Estimated by a model fitted to DFT

ferroelectric orthorhombic HfO₂, tellurium substituting for oxygen adjacent to zirconium substituting for hafnium by ML-estimated DFT-HSE06 => association energy (EF = Ev + Eg/2, positive means attraction) 0.12 eV
low quartz (SiO₂), fluorine substituting for oxygen adjacent to a vanadium interstitial defect by ML-DFT-HSE06 (remark: shallow levels aren't counted) => charge-state transition level (3+/2+) referenced to the VBM 2.36 eV
ordered Hf₀.₅Zr₀.₅O₂ (space group Pc), magnesium substituting for zirconium adjacent to interstitial hafnium, atomically ordered alloy by surrogate DFT-HSE06 => association energy (Mg_Zr²⁻ + Hfᵢ¹⁻ ⇌ (Mg_Zr–Hfᵢ)³⁻, positive means attraction) 0.23 eV
alpha-Al2O3 (space group R-3c), Li on Al's site next to Li on Al's site by ML-predicted DFT-HSE06 => association energy (n-type limit, EF = Ec, positive means attraction) -1.89 eV
diamond cubic Si (space group Fd-3m), Pt on Si's site next to interstitial Ni by ML-predicted DFT-HSE06 => association energy (n-type limit, EF = Ec, positive means attraction) 0.55 eV
wurtzite ZnO, carbon substituting for oxygen adjacent to indium substituting for zinc by estimated DFT-HSE06 => association energy (C_O¹⁻ + In_Zn¹⁺ ⇌ (C_O–In_Zn)⁰, positive means attraction) 0.97 eV
monoclinic Ga₂O₃, selenium substituting for oxygen adjacent to a hydrogen interstitial defect by estimated DFT-HSE06 => association energy (Se_O⁴⁺ + Hᵢ¹⁺ ⇌ (Se_O–Hᵢ)⁵⁺, positive means attraction) -0.98 eV
baddeleyite (ZrO₂), gallium substituting for zirconium adjacent to a manganese interstitial defect by ML-predicted DFT-HSE06 => association energy (Ga_Zr⁰ + Mnᵢ⁴⁺ ⇌ (Ga_Zr–Mnᵢ)⁴⁺, positive means attraction) 1.07 eV
C1 Si1 (space group F-43m), interstitial rhenium (Reᵢ) diffusion, 3C, singly positive by surrogate DFT-HSE06 => migration barrier 2.37 eV
wurtzite AlN (space group P63mc), Mn on Al's site next to Zn on Al's site by surrogate DFT-HSE06 (remark: shallow levels aren't counted) => charge-state transition level (0/1−) referenced to the VBM 1.85 eV
hexagonal GaN, cadmium substituting for gallium adjacent to a chlorine interstitial defect by ML-estimated DFT-HSE06 (remark: shallow levels aren't counted) => charge-state transition level (1−/2−) referenced to the VBM 3.01 eV
Ge1 O2 (space group P4₂/mnm), interstitial calcium (Caᵢ) diffusion, rutile, doubly positive by ML-DFT-r2SCAN => migration barrier 0.66 eV